Estimates, from a fitted model

ML-estimated elastic modulus [GPa]
Ti3Si0.64Ge0.36C2: 322
AlNiSn: 141
Ni0.61Mn1.39RuGe: 195
Cu2Al0.03Ge0.97Se3: 59
Ta0.25V0.75C: 476
Hf0.95Zr0.05C0.97: 442
V2GaC: 279
Fe11AsPt: 172
Ta5FeC6: 411
NbTaV: 135
NbCo: 230
Ta0.85Nb0.15C0.94: 508
Ti3In2H2C3: 193
Zr2AlCa0.5O0.5: 137
GeSiMo (Cmcm): 350
Al0.465Mn0.465B2: 395
Pr2Ge2O7: 140
Fe3.3Ge0.7N0.86: 185
Y6Al2Cu: 76
Ru0.6Zr0.4B2: 409
Ti0.1Hf0.9C: 443
Ti1.7V1.3AlAu2: 175
Yb0.667Dy0.0667Er0.667Lu0.6003Ge2O7: 167
TiMn4CN4: 252
Fe3.4Ge0.6N0.86: 193